Estimates, from a fitted model

Columns: ML-estimated effective electron mass [free electron masses]; ML-estimated coefficient of thermal conductivity [W/(m K)]; ML-estimated band gap E_g [eV]; ML-estimated Debye temperature [K]; ML-estimated formation enthalpy [eV/at.]
PbPdS2, 0.422 1.75 0.93 192 -0.44
As2CdMo, 0.450 5.1 0.45 279 -0.23
Zn1.15B0.255Ga1.445Sn0.15O4, 0.322 4.38 4.19 488 -2.16
Cd1.45Y0.5In0.6Sn0.45O4, 0.262 2.99 2.95 372 -2.03
CsIn5S8 (F-43m), 0.216 1.48 2.18 223 -0.89
Ag17Te11, 0.211 1.34 0.43 146 -0.11